Learned estimates of DFT results for real and hypothetical materials (not calculations).

With ML-r2SCAN meta-GGA, we obtain for Sr$_2$PdO$_3$ [Immm] an electronic permittivity of 5.1.

Calculations on Sc$_2$Mn$_3$Tl$_3$I$_6$Cl$_8$ [P2$_1$/c] with ML-r²SCAN+U+rVV10 yield a mean electron mass of 8 m_e.

Calculations on Pm-3m LaMg (100) on F-43m ZnS (100), coincidence cell 2 with ML-r²SCAN+rVV10 with HSE06 band edges (remark: this method failed a lab check) yield an electron barrier of 1.2 eV.

Calculations on the AlGa$_2$SiBC$_4$ (1 1 0) surface [C2/c] with ML-r2SCAN meta-GGA yield a surface energy of 1.7 J/m2.

With ML-r2SCAN meta-GGA, we obtain for YPt$_2$Zn$_5$ [Immm] an estimated band gap of 0.0 eV.

With ML-r2SCAN meta-GGA, we obtain for CrBeP [P-62m] a plasma frequency of 2.0 eV.

With an ML model of a learned potential, we obtain for glassy aluminum silicon yttrium scandium oxide (Al$_{0.77}$Si$_{0.12}$Y$_{0.07}$Sc$_{0.04}$O$_{1.56}$) a density of 3.1 g/cm³.

With ML-DFT (PBEsol), we obtain for the VGaSi$_2$ (0 0 1) surface [C2] a work function of 4.3 eV.

With ML-r2SCAN meta-GGA, we obtain for a dilute Hf impurity in Cu (copper) [Fm-3m] a heat of solution from its element of 0.6 eV.

Calculations on the (101) surface of AgMg2InSe4 [I-42m] with ML-r²SCAN+rVV10 yield a surface energy of 0.6 J/m2.

With an ML model of the study of adsorption in HSE06 (starting from r²SCAN's structures), we obtain for the Mg$_2$IrAs (1 0 0) surface [F-43m] an adsorption energy of O by HSE06 of -0.4 eV.

With ML-r²SCAN+rVV10, we obtain for the Si–Ga antisite pair in GaSiP [R3m] (charge: 0) an energy to exchange two nearby atoms of 0.4 eV.

Calculations on Ag$_2$SiTe$_2$Se [Cmc2$_1$] with ML-r²SCAN and r²SCAN+rVV10 yield a static permittivity of 12.

With ML-r²SCAN+rVV10, we obtain for RbKPdTe$_2$ [Imm2] a hole mass of 0.9 m_e.

Calculations on ZrNiAs$_2$ [P4/nmm] with ML-r2SCAN meta-GGA yield a plasma frequency of 4.1 eV.

With ML-r2SCAN meta-GGA, we obtain for a dilute Pt impurity in In (indium metal) [I4/mmm] a heat of solution from its element of -0.4 eV.